# Machine-learning estimates for known or invented materials (not first-principles results)

Q: What does ML-r2SCAN+rVV10 give for Mg(0001) on a Ni₃Se₂(101̄1) substrate?
A: The minimum atom–atom distance between film and substrate is 2.51 Å.

Task: estimate the ML-r2SCAN result for orthorhombic Ni₂Pt₅ReV₂ in Amm2, no. 38.
Answer: minimum unscreened plasma frequency 2.05 eV